Values estimated by a neural network for possibly hypothetical materials (not first-principles results)

| crystal | symmetry | system | functional | remark | result |
|---|---|---|---|---|---|
| Sr4NiO5 | #63 | - | ML-r2SCAN+U | - | mh* 3.4 mₑ |
| VSe2/monolayer α-In2Se3 (octahedral In down) | - | - | ML-r2SCAN+rVV10 with HSE06 band edges | this method failed a lab check | electron Schottky barrier -0.03 eV |
| a-ZrHfMgOx (Zr:Hf:Mg = 45:37:18) | - | - | ML-r2SCAN with HSE06's shift | a learned potential made the glass; this method failed a lab check | estimated optical band gap (Tauc) 5.29 eV |
| largely disordered AlPt on Al2O3 | - | - | ML-r²SCAN | a learned potential made the glass; this method failed a lab check | gate electrode EWF 4.23 eV |
| Pd8Ge2Se | #12 | - | ML-r²SCAN | - | Drude plasma energy ħΩ_p 3.94 eV |
| Zr16SiIr2Cl4O13 | #12 | - | ML-r²SCAN | - | resistivity ρ at 300 K 144 micro-ohm cm |
| ScSiTe3 | #2 | scandium vacancy hopping, ion charge: 3, path: the easiest | ML-HSE06 on a learned potential's paths | - | migration energy ΔEm 1.25 eV |
| DySc3Te6 | #12 | (010) surface plane | ML-r²SCAN | 4f levels left out | VBM depth below vacuum 5.30 eV |